Surrogate-model predictions

Calculations on a nitrogen atom at an interstitial site beside iron at a titanium site in antiferrodistortive SrTiO3 with ML-estimated HSE06 yield an energy released by the reaction Fe_Ti(0) + N_i(+2) → Fe_Ti–N_i(+2) of 0.37 eV.

With ML-HSE06, we obtain for interstitial C next to interstitial Cl in zinc-blende GaP a complex binding energy for total charge +1 of 1.39 eV.

With ML-predicted HSE06, we obtain for a Co atom at an interstitial site paired with an extra, interstitial Ga atom in beta-Ga2O3 a binding energy (positive if they attract) (Co_i(+1) + Ga_i(+3) → Co_i–Ga_i(+4)) of -0.97 eV.

With estimated HSE06, we obtain for one La atom in place of a host Mg atom and a single H interstitial on neighbouring sites in rock-salt MgO a binding energy with pair and constituents neutral of 3.29 eV.